These calculated values have been blurred a little, so none is exact.

In this work, the hole barrier from AlAs0.4375Sb0.5625 into GaAs0.4375Sb0.5625 for the junction between AlAs0.4375Sb0.5625 and GaAs0.4375Sb0.5625 (substrate: InP(001)) at the approximate HSE06 + SOC level is -0.49 eV.
Approximate dielectric-dependent hybrid + SOC puts the hole barrier from β-In0.25Ga1.75O3 into β-AlIn0.5Ga0.5O3 for the junction between β-In0.25Ga1.75O3 and β-AlIn0.5Ga0.5O3 (substrate: β-Ga2O3(010)) (remark: this method failed a lab check: barrier for holes) at 0.1 eV.
The approximate HSE06 + SOC result for the hole barrier from Al0.625Ga0.375N into In0.0625Al0.375Ga0.5625N of the junction between Al0.625Ga0.375N and In0.0625Al0.375Ga0.5625N (substrate: GaN(0001)) (remark: this method failed a lab check: barrier for holes) is -0.2 eV.
The hole barrier from β-Al0.5In0.25Ga1.25O3 into β-AlIn0.5Ga0.5O3 that approximate dielectric-dependent hybrid + SOC assigns to β-Al0.5In0.25Ga1.25O3/β-AlIn0.5Ga0.5O3 on β-AlIn0.5Ga0.5O3(001) (remark: this method failed a lab check: barrier for holes) is about 0.28 eV.
With approximate HSE06 + SOC, the hole barrier from InAs0.375P0.625 into In0.75Al0.25As for the junction between InAs0.375P0.625 and In0.75Al0.25As (substrate: In0.75Al0.25As(001)) is about -0.2 eV.
The entry for Ge/Si0.75Ge0.21875Sn0.03125 on Ge(001) records the approximate HSE06 + SOC hole barrier from Ge into Si0.75Ge0.21875Sn0.03125 as 0.26 eV.
For the hole barrier from In0.3125Al0.0625Ga0.625P into In0.0625Ga0.9375As0.0625P0.9375 for the junction between In0.3125Al0.0625Ga0.625P and In0.0625Ga0.9375As0.0625P0.9375 (substrate: AlP(001)), the approximate HSE06 + SOC value is 0.01 eV.
According to approximate HSE06 + SOC, the hole barrier from In0.3125Al0.625Ga0.0625As0.0625P0.9375 into GaAs for the junction between In0.3125Al0.625Ga0.0625As0.0625P0.9375 and GaAs (substrate: GaAs(001)) equals about -0.76 eV.
If you need the hole barrier from GaSb into In0.125Al0.875Sb for the junction between GaSb and In0.125Al0.875Sb (substrate: GaSb(001)), approximate HSE06 + SOC gives 0.40 eV.
Checked the approximate HSE06 + SOC hole barrier from Zn0.5625Mg0.4375S0.3125Se0.6875 into AlP0.6875Sb0.3125 for the junction between Zn0.5625Mg0.4375S0.3125Se0.6875 and AlP0.6875Sb0.3125 (substrate: AlP0.6875Sb0.3125(110)) and got about -1.1 eV.
The approximate dielectric-dependent hybrid + SOC data give the hole barrier from β-Al0.75Ga1.25O3 into β-Al0.75In0.25GaO3 for β-Al0.75Ga1.25O3/β-Al0.75In0.25GaO3 on β-Al0.75Ga1.25O3(010) (remark: this method failed a lab check: barrier for holes) as about -0.23 eV.
In the approximate HSE06 + SOC description of the junction between Al0.5Ga0.5As0.75P0.25 and In0.5Ga0.5P (substrate: GaAs(001)), the hole barrier from Al0.5Ga0.5As0.75P0.25 into In0.5Ga0.5P is 0.29 eV.
The approximate HSE06 + SOC data give the hole barrier from ZnSe0.4375Te0.5625 into MgS0.1875Se0.8125 for the junction between ZnSe0.4375Te0.5625 and MgS0.1875Se0.8125 (substrate: InP(110)) as 1.77 eV.
What does approximate HSE06 + SOC give for the hole barrier from In0.3125Ga0.6875P into Si0.125Ge0.875 of the junction between In0.3125Ga0.6875P and Si0.125Ge0.875 (substrate: GaAs(110))? -1.00 eV.
In this work, the hole barrier from CdS into Hg0.375Mg0.625S0.9375Te0.0625 for CdS/Hg0.375Mg0.625S0.9375Te0.0625 on CdS(001) at the approximate HSE06 + SOC level is about 0.03 eV.
The hole barrier from ZnTe into Hg0.25Cd0.75Se obtained with approximate HSE06 + SOC for the junction between ZnTe and Hg0.25Cd0.75Se (substrate: ZnTe(001)) is 0.57 eV.
Method: approximate dielectric-dependent hybrid + SOC; property: hole barrier from β-Ga2O3 into β-Al0.25In0.25Ga1.5O3; structure: the junction between β-Ga2O3 and β-Al0.25In0.25Ga1.5O3 (substrate: β-Al0.25In0.25Ga1.5O3(−201)) (remark: this method failed a lab check: barrier for holes); value: about 0.09 eV.
